These calculated values have been blurred a little, so none is exact

Within approximate HSE06, La substituting for Zr beside Hf at a Zr site in m-ZrO2 is found to have an energy gain upon Hf_Zr(0) + La_Zr(-1) → Hf_Zr–La_Zr(-1) of 0.22 eV.

A vacancy of Hf next to interstitial H in monoclinic HfO2 was studied in approximate HSE06 (remark: the host may rearrange around v_Hf–H_i(+1); the host may rearrange around v_Hf(0)), where its energy gain upon v_Hf(0) + H_i(+1) → v_Hf–H_i(+1) equals 1.06 eV.

The V_O defect immediately neighbouring a single N atom replacing O in α-quartz SiO2 was studied in approximate HSE06, where its complex binding energy for total charge -1 equals 0.04 eV.

As at a N site paired with interstitial F in α-GaN was studied in approximate HSE06 (remark: the host may rearrange around As_N–F_i(+1); As_N–F_i can rearrange into a lower defect), where its +1/-1 charge-state transition energy above the VBM equals 1.73 eV.